Within ML-r2SCAN+rVV10, melt-quenched amorphous SiSbTeSe (atomic ratio Si:Sb:Te:Se = 20:47:27:6) (remark: a learned potential made the glass) is found to have a ρ of 5.28 g/cm^3.
melt-quenched amorphous In31.2Ge5.8Sn1.5O61.5 was studied in ML-r2SCAN+rVV10 (remark: a learned potential made the glass), where its ρ equals 6.55 g/cm^3.
a-CoFeNbP (atomic ratio Co:Fe:Nb:P = 38:31:5:26) was studied in ML-r2SCAN (remark: a learned potential made the glass), where its ρ equals 7.49 g/cm^3.
melt-quenched amorphous Si24.8P5.9Al2O67.3 was studied in ML-r2SCAN+rVV10 (remark: a learned potential made the glass), where its ρ equals 2.28 g/cm^3.
melt-quenched amorphous Si18.5Ti9.1Pb8.7O63.8 was studied in ML-r2SCAN+rVV10 (remark: a learned potential made the glass), where its ρ equals 4.18 g/cm^3.
Within ML-r2SCAN+rVV10, melt-quenched amorphous Bi22.4Al9.2La8.4O60 (remark: a learned potential made the glass) is found to have a ρ of 7.00 g/cm^3.
amorphous Fe51Si45Al4 oxide was studied in ML-r2SCAN+rVV10 (remark: a learned potential made the glass), where its ρ equals 3.36 g/cm^3.
Within ML-r2SCAN+rVV10, melt-quenched amorphous SiSe (atomic ratio Si:Se = 51:49) (remark: a learned potential made the glass) is found to have a ρ of 3.21 g/cm^3.
melt-quenched amorphous Si31Al5B2.7O36.1N25.1 was studied in ML-r2SCAN+rVV10 (remark: a learned potential made the glass), where its ρ equals 2.65 g/cm^3.
Within ML-r2SCAN+rVV10, melt-quenched amorphous W23.4Zn3.2O73.4 (remark: a learned potential made the glass) is found to have a ρ of 5.44 g/cm^3.
Within ML-r2SCAN+rVV10, amorphous Hf79Al21 oxynitride with 50% N (remark: a learned potential made the glass) is found to have a ρ of 9.00 g/cm^3.
melt-quenched amorphous SbTeSe (atomic ratio Sb:Te:Se = 25:20:55) was studied in ML-r2SCAN+rVV10 (remark: a learned potential made the glass), where its ρ equals 5.25 g/cm^3.